Neither calculated nor measured, every value below is a machine-learned model's estimate of what the named method would find. Some random noise has been added.

The ML-predicted r2SCAN value of the relaxed separation work (lower of the values for leaving the impurity on the film or on the substrate) for an interface holding 6.6 atoms of O per square nanometre between Ba(110) and fluorite-type ThO2(111) (remark: not checked against measurements) is 0.2 J/m2.
Evaluating the pair dissociation energy (energy needed to split the neutral pair into isolated neutral defects) for Nb at an interstitial site and vanadium at an interstitial site on neighbouring sites in polar orthorhombic HfO2 with ML-predicted HSE06 gives about 1.6 eV.
Estimated neutral binding energy (referenced to the two isolated neutral defects, positive if pairing is favoured) for a substitutional Mn atom next to the Nb interstitial in Ge (Fd-3m) (ML-predicted HSE06): 2.9 eV.
Density functional theory with ML-predicted HSE06 puts the neutral-pair binding energy for α-quartz SiO2 with the Ba_Si substitutional defect sitting right next to a vacancy on the O sublattice at about 7.1 eV.
